# A fitted model's guesses for possibly hypothetical materials (not simulated directly)

ML-r²SCAN+rVV10 run on amorphous Zn60Mg25Ga8Ge7 oxide (remark: a learned potential made the glass) finished: formation energy E_f = -1.93 eV atom⁻¹
ML-r²SCAN+rVV10 run on amorphous Sb50Si10Te40 (remark: a learned potential made the glass) finished: formation energy E_f = 0.06 eV atom⁻¹
ML-r2SCAN run on amorphous iron-zirconium-boron (84 at.% Fe, 6 at.% Zr and 10 at.% B) (remark: a learned potential made the glass) finished: formation energy E_f = 0.07 eV atom⁻¹
ML-r2SCAN run on amorphous iron-niobium-cobalt-boron (46 at.% Fe, 16 at.% Nb, 13 at.% Co and 25 at.% B) (remark: a learned potential made the glass) finished: formation energy E_f = -0.04 eV atom⁻¹